Estimates, from a fitted model

Columns: ML-estimated phonon thermal conductivity [W/(m K)]; ML-estimated Debye characteristic temperature [kelvin]
Ba23SnY6: 0.80, 118
cadmium silver tin telluride (CdAg₂SnTe₄): 0.85, 156
barium potassium iron antimonide (Ba₀.₉₀₁₆K₀.₀₁₈₄Fe₄Sb₁₂.₀₄): 1.98, 294
OsHg₃ intermetallic: 1.59, 162
zirconium copper silver telluride (ZrCu₀.₁₃Ag₀.₈₇Te₂): 0.87, 187
CaGe₂Se₂ [Pnma]: 2.12, 257
TmAgN2: 6.7, 334
NbIrRu₂ intermetallic: 16.1, 425